Machine-learning estimates, not calculations

[ML-HSE06] 4H-SiC [P63mc], Sb replacing a C atom paired with interstitial K: association energy for Sb_C(+1) + K_i(+1) → Sb_C–K_i(+2) = -0.25 eV
[estimated HSE06] silicon, interstitial Li beside Te replacing a Si atom: stabilization energy of the pair in Te_Si(0) + Li_i(+1) → Te_Si–Li_i(+1) = 0.43 eV